To the reader: each result here is what a machine-learned model estimates the named functional would give, not a calculation or measurement. Some random noise has been added.

The ML-estimated HSE06 data give the pair binding energy (energy of the isolated neutral defects minus that of the neutral pair) for the 1NN complex of substitutional Al with vanadium on the Si sublattice in Si (Fd-3m) as about 1.2 eV.
With the ML-estimated HSE06 functional, the defect-pair binding energy (all species neutral, positive for attraction) for substitutional B on the Si site in the first coordination shell of interstitial Fe in SiGe, ordered as zinc blende (the real alloy is random) works out to 1.2 eV.
Within ML-estimated HSE06, the pair binding energy (neutral charge states, negative if unbound) for the 1NN complex of N substituting for Ge with a single Ag atom replacing Ge in Ge comes to 1.37 eV.
For the pair stabilization energy (energy saved by combining two neutral defects into a neutral complex) for the Li-on-Si substitution immediately neighbouring the P_Si substitutional defect in SiGe, ordered as zinc blende (the real alloy is random), the ML-estimated HSE06 value is 1.5 eV.
